# Approximate values from a learned model for real and hypothetical materials

[ML-r²SCAN+rVV10] Zr3GeO8 (103) (I-42m)/TaSi2 (0001) (P6_422) (remark: this method failed a lab check): work of separation = 2.39 J/m²
[ML-r²SCAN+rVV10] LiZn (111) (Fd-3m)/BP (110) (F-43m) (remark: this method failed a lab check): work of separation = 1.41 J/m²
[ML-r²SCAN+rVV10] GaP (110) (F-43m)/SnCl2 (001) (Pnma) (remark: this method failed a lab check): work of separation = 0.39 J/m²
[ML-r²SCAN+rVV10] P-3m1 Ta2C(0001) on I4mm BaSrTi2O6(100) [perovskite (110)] (remark: this method failed a lab check): work of separation = 2.43 J/m²
[ML-r²SCAN+rVV10] BaAg2 (011) (Imma)/Ta2N (11-2-1) (P-31m), lattice match 2 (remark: this method failed a lab check): work of separation = 1.74 J/m²
[ML-r²SCAN+rVV10] Fm-3m ThO2(110) on P4/nmm Bi2OS2(001) (remark: this method failed a lab check): work of separation = 0.65 J/m²
[ML-r²SCAN+rVV10] Pb2ZrTiO6 (110) (I4mm) [perovskite (100)]/Np (001) (Pnma) (remark: this method failed a lab check): work of separation = 2.53 J/m²
[ML-r²SCAN+rVV10] I-42m Cu2ZnSiTe4(001) on R-3m RbYS2(11-20) (remark: this method failed a lab check): work of separation = 0.61 J/m²
[ML-r²SCAN+rVV10] GaSb (110) (F-43m)/NbAlO4 (100) (I4_1/amd) (remark: this method failed a lab check): work of separation = 0.59 J/m²
[ML-r²SCAN+rVV10] F-43m ScNiSb(110) on Pm-3m SrZrO3(110), fit 2 (remark: this method failed a lab check): work of separation = 1.93 J/m²
[ML-r²SCAN+rVV10] Ir (100) (Fm-3m)/Pb (100) (Fm-3m) (remark: this method failed a lab check): work of separation = 3.26 J/m²
[ML-r²SCAN+rVV10] Pm-3m Ni3Si(110) on Cmcm YGe(010) (remark: this method failed a lab check): work of separation = 3.70 J/m²
[ML-r²SCAN+rVV10] Zr (0001) (P6_3/mmc)/RuAl2 (001) (Fddd) (remark: this method failed a lab check): work of separation = 3.94 J/m²
[ML-r²SCAN+rVV10] GaSb (110) (F-43m)/HfN (100) (Fm-3m) (remark: this method failed a lab check): work of separation = 1.32 J/m²
[ML-r²SCAN+rVV10] RbNdO2 (10-14) (R-3m)/KErTe2 (0001) (R-3m) (remark: this method failed a lab check): work of separation = 0.42 J/m²
[ML-r²SCAN+rVV10] RbCl (100) (Fm-3m)/Ca4Bi2O (001) (I4/mmm) (remark: this method failed a lab check): work of separation = 0.43 J/m²
[ML-r²SCAN+rVV10] LuRh2 (100) (Fd-3m)/CdTe (111)B (F-43m) (remark: this method failed a lab check): work of separation = 2.31 J/m²
[ML-r²SCAN+rVV10] Ti2O (0001) (P-3m1)/CoSn2 (110) (I4/mcm) (remark: this method failed a lab check): work of separation = 3.35 J/m²
[ML-r²SCAN+rVV10] W (110) (Im-3m)/YCuS2 (001) (Pnma) (remark: this method failed a lab check): work of separation = 1.89 J/m²
[ML-r²SCAN+rVV10] TiSe2 (0001) (P-3m1)/GdScO3 (100) (Pnma) (remark: this method failed a lab check): work of separation = 0.40 J/m²
[ML-r²SCAN+rVV10] MnO2 (110) (P4_2/mnm)/BaF2 (110) (Fm-3m) (remark: this method failed a lab check): work of separation = 0.57 J/m²
[ML-r²SCAN+rVV10] CaF2 (110) (Fm-3m)/LaGa2 (10-11) (P6/mmm) (remark: this method failed a lab check): work of separation = 0.80 J/m²
[ML-r²SCAN+rVV10] ThO2 (110) (Fm-3m)/Ta2Si (112) (I4/mcm), lattice match 2 (remark: this method failed a lab check): work of separation = 2.13 J/m²
[ML-r²SCAN+rVV10] BaNb4O6 (001) (P4/mmm)/YPtSb (100) (F-43m) (remark: this method failed a lab check): work of separation = 1.20 J/m²